Estimates for ideal, clean interfaces

P63/mmc Zn(0001) on Pm-3n Mo3Si(111) by surrogate r2SCAN+rVV10 => work of separation 3.3 J/m²
P4/mmm TiAl(101) on Fm-3m LiH(100) by surrogate r2SCAN+rVV10 (remark: this method failed a lab check: work of separation) => work of separation 1.03 J/m²
P4/mmm TiAlN2(001) [rock salt (100)] on P63/mmc V2GaC(0001) by surrogate r2SCAN+rVV10 => work of separation 3.45 J/m²
TiCoSb(110)/BaSnF6(01-12) junction by surrogate r2SCAN+rVV10 => work of separation 0.65 J/m²
orthorhombic CaBr$_{2}$ (100) covered by tetragonal HfH$_{2}$ (101) by surrogate r2SCAN+rVV10 (remark: this method failed a lab check: work of separation) => work of separation 0.22 J/m²
cubic Nb$_{3}$Pt (110) covered by orthorhombic Fe$_{3}$Al$_{2}$Si$_{4}$ (010) by surrogate r2SCAN+rVV10 => work of separation 4.26 J/m²
Pt (001) on PbO (001) by surrogate r2SCAN+rVV10 (remark: this method failed a lab check: a work of adhesion's change between two substrates) => work of separation 1.42 J/m²
P4/mmm MnIr(112) on Pmmn TaNi3(001) by surrogate r2SCAN+rVV10 => work of separation 4.3 J/m²
monoclinic PbTi$_{3}$O$_{7}$ (100) covered by chalcopyrite AgAlTe$_{2}$ (101) by surrogate r2SCAN+rVV10 => work of separation 0.38 J/m²
Ni(001) on BeAl2O4(101) (olivine structure) by surrogate r2SCAN+rVV10 (remark: this method failed a lab check: a work of adhesion's change between two substrates) => work of separation 1.58 J/m²
tetragonal Sr$_{4}$P$_{2}$O (001) covered by α-Co$_{2}$Si (001) by surrogate r2SCAN+rVV10 (remark: this method failed a lab check: work of separation) => work of separation 1.65 J/m²
orthorhombic Sr$_{2}$Ge (001) covered by cubic ZrOS (100) by surrogate r2SCAN+rVV10 => work of separation 1.72 J/m²
NaCl-type TbN (100) covered by WC-type ZrTe (10$\bar{1}$0) by surrogate r2SCAN+rVV10 (remark: this method failed a lab check: work of separation) => work of separation 0.56 J/m²
hexagonal TaS$_{2}$ (0001) covered by tetragonal MoSi$_{2}$ (110) by surrogate r2SCAN+rVV10 => work of separation 1.4 J/m²
Zn (0001) on YTaO$_{4}$ ($\bar{1}$11) by surrogate r2SCAN+rVV10 (remark: this method failed a lab check: a work of adhesion's change between two substrates) => work of separation 0.47 J/m²
Pm-3m ScAl3(100) on Cmce LaOS(201) by surrogate r2SCAN+rVV10 (remark: this method failed a lab check: work of separation) => work of separation 1.89 J/m²